Predictions of a model fitted to DFT (not calculations)

Calculations on a neutral O vacancy in rhombohedral Ca3 Cr1 O6 Sc1 [R-3c] (in the oxygen-rich limit) with ML-r2SCAN+U yield a formation energy of 6.34 eV.

Calculations on a neutral Pt vacancy in trigonal Pd3 Pt2 Sc8 Sr3 [P-3m1] (in the platinum-rich limit) with ML-r2SCAN yield a formation energy of 3.51 eV.